Estimates only: a machine-learned model predicted what each named method would give, and no value below is a calculation or measurement. Some random noise has been added.

Next is an adsorbed Au atom next to a single Cr adatom in monolayer WSe2, where surrogate HSE06 puts the defect-pair binding energy (all species neutral, positive for attraction) at about 1.7 eV.
[surrogate r2SCAN] The relaxed adhesion energy (work per area to split the interface, minimized over which surface keeps the impurity) for an overlayer of RuAl(110) on Si3N4(10-10) (β-silicon nitride structure) with Al at 0.56 monolayer coverage at the buried interface (remark: not checked against measurements) is about 2.3 J/m2.
Method: surrogate r2SCAN; property: interfacial work of separation (both surfaces relaxed, impurity retained by the one that binds it more strongly); structure: a layer of Sr(111) on a substrate of TaN-ended Ta2N(-12-11) (ε-Fe2N structure) with B at a dose of 4.9e14 cm^-2 sandwiched between them (remark: not checked against measurements); value: 2.2 J/m².
Checked the surrogate HSE06 pair stabilization energy (energy saved by combining two neutral defects into a neutral complex) for the Au interstitial next to substitutional Se on the O site in hexagonal La2O3 and got about 0.1 eV.
For a system consisting of one Zn atom in an interstitial position at the plane of contact between Li and SiGe(110) (remark: an idealized interface), the surrogate r2SCAN interface segregation energy is -2.0 eV.
The binding energy obtained with surrogate HSE06 for the 1NN complex of one S atom in an interstitial position with As at a site normally held by S in MoS2 (P63/mmc) (remark: all defects neutral) is about 0.56 eV.
According to surrogate HSE06, the total association energy (energy released when the vacancy and all dopants come together, all species neutral) for the Sb2SnV complex in Ge equals 3.6 eV.
System: the O monovacancy and Se substituting for O side by side in β-Ga2O3; functional: surrogate HSE06; pair dissociation energy (energy needed to split the neutral pair into isolated neutral defects): about -0.85 eV.
If surrogate HSE06 is used for the As_Te substitutional defect in the first coordination shell of the S_i defect in zinc-blende ZnTe, the resulting association energy (energy released on pairing, with all species neutral) is about 1.02 eV.
For the pair binding energy (energy of the isolated neutral defects minus that of the neutral pair) of interstitial F paired with the Sb-on-O substitution at nearest-neighbour distance in Al2O3 (R-3c), surrogate HSE06 yields 1.88 eV.
Note that the surrogate HSE06 binding energy for the first-neighbour pair formed by an interstitial Fe atom and the S_Se substitutional defect in zinc-blende ZnSe (remark: all defects neutral) is 0.6 eV.
Based on surrogate r2SCAN+rVV10, the film-substrate work of separation (including relaxation, with the impurity remaining on the surface where it is more stable) for PdCoO2(01-12) (delafossite structure) covered first with Cl at 0.40 monolayer coverage and then with Fe(110) (remark: this method has passed no lab check, and failed one on pairs that react) is estimated at 0.4 J/m2.
With surrogate HSE06, the pair stabilization energy (energy saved by combining two neutral defects into a neutral complex) for SiGe containing interstitial Zn and the Sc_i defect as nearest neighbours is 1.19 eV.
Next is a complex of one vacancy and two B and two P on adjoining lattice sites in Ge (Fd-3m), where surrogate HSE06 puts the cluster binding energy (isolated neutral vacancy and dopants minus the neutral cluster) at about 3.3 eV.
Entry for the Bi(0001)/Mo2N(100) (anti-anatase structure) interface after the addition of 3.0e14 O atoms per square centimetre (remark: this method has passed no lab check, and failed one on pairs that react): surrogate r2SCAN+rVV10 separation energy per unit area (after relaxation, impurity kept on the side that minimizes the energy) = 0.9 J/m².
At the surrogate HSE06 level, the pair binding strength (energy by which the neutral pair lies below its separate neutral constituents) for the first-neighbour pair formed by the Co_Al substitutional defect and interstitial N in Al2O3 (R-3c) is 1.7 eV.
Entry for an interstitial Li atom located at the Ge(110)/Mo3Ge boundary (remark: an idealized interface): surrogate r2SCAN solute segregation energy (energy with the dopant at its preferred interface site less that with it in the semiconductor) = -1.4 eV.
Using surrogate r2SCAN, we find that the relaxed interfacial work of separation for the Ag(111)-on-rhombohedral perovskite-type LaAlO3(10-14) interface carrying 4.9 atoms of F per square nanometre (remark: not checked against measurements) is about 1.43 J/m2.
